Approximate values from a learned model.

crystal & symmetry & theory & r2SCAN gap without SOC [eV] \\
\hline
C$_{32}$H$_{36}$P$_2$ & P-1 & ML-r2SCAN & 3.4 \\
AlAs$_3$BiO$_{15}$Tl$_3$ & P2$_1$ & ML-r2SCAN & 1.8 \\
AcAsO$_3$ & R3m & ML-r2SCAN & 4.3 \\
Ca3YO3Br3 & Pnma & ML-r2SCAN & 4.9 \\
BrHHfO & R3m & ML-r2SCAN & 3.7 \\
Br$_5$K$_3$Na$_2$ & C2/m & ML-r2SCAN & 5.0 \\
H$_8$Li$_8$N$_2$O & P-1 & ML-r2SCAN & 3.6 \\
K$_2$NiPd$_2$S$_4$ & Fmmm & ML-r2SCAN & 0.9 \\
CdCu$_2$O$_4$ & Pbcm & ML-r2SCAN & 0.6 \\
As$_3$CdMgSbSi$_2$ & I-4 & ML-r2SCAN & 1.2 \\
Al$_{10}$PtS$_{10}$ & Pbam & ML-r2SCAN & 0.8 \\
Bi$_2$SSe$_2$ & R3m & ML-r2SCAN & 0.8 \\